# Predictions of a model fitted to DFT

Crystal & Symmetry & Method & Estimated band gap [eV] \\
\hline
Cu2TeBr6 & #71 & ML-hybrid DFT (HSE06) & 1.7 \\
Np2Al4CdS9 (neptunium aluminum cadmium sulfide) & #12 & ML-DD-r2SCANH with spin-orbit coupling & 1.9 \\